Estimates, from a fitted model

# ML-estimated band-gap energy [electron-volts]; ML-estimated volume per atom V₀ [Å³]
CoGaO₃, 2.10, 9.3
Sr₀.₄₁Ba₀.₅₉PS₃, 4.00, 25
Ce₃Cu₂SbTe₅, 0.73, 28
tetragonal AgAlHg₂Te₄ (No. 121), 0.67, 31
PtGa1.9Cr0.1O4, 2.33, 11.1
K₂PtSe₂, 1.56, 27
barium gadolinium tantalate (Ba₂GdTaO₆), 4.61, 15.3
GaK, 0.88, 34
PdI₁.₉₂Br₀.₀₈O₆, 1.43, 15.1
Cu₂Mn₀.₉₈Mg₀.₀₂GeS₄, 2.23, 19.3
Bi₁.₉₈Sb₀.₀₂S₃, 1.28, 25
K15Al2Hg3As3P6, 1.15, 31
Cl₈Hg₃In₂, 3.56, 28
Al₀.₉₆Fe₀.₀₄N, 4.58, 10.5
monoclinic B₅LiO₉Sr (No. 14), 6.23, 10.2
Br₁₄Mo₆Sn, 2.37, 29
BiOS₂Y, 1.02, 21
MgSn0.9Ge0.1N2, 2.49, 13.4
As₃KMnS₆, 1.94, 24
BaK2Ge, 0.81, 39
Ba₅Ga₄S₇Te₄, 2.18, 30
BaAl2Se2S2, 4.42, 27
Zr₀.₉Hf₀.₁Fe₁₂O₂₀, 2.15, 10.4
CsInSnSe4, 2.14, 34
Cs₂Sb₂Se₇, 1.66, 34
As₂Fe₂O₇, 2.59, 12.2
KCd₄Cr₀.₁Ga₄.₉O₁₂, 2.79, 13.3
BaCo₂Se₆Si, 1.29, 23
RbTe₄TiTl₃, 1.11, 35
Cl₁₂Hf₇N, 1.21, 22
Na3BrWO4, 4.80, 17.6
K2AgBr2I, 3.42, 34